Estimates, from a fitted model

<!-- CaGa2Gd2O7 ML-estimated Young's modulus: 130 GPa -->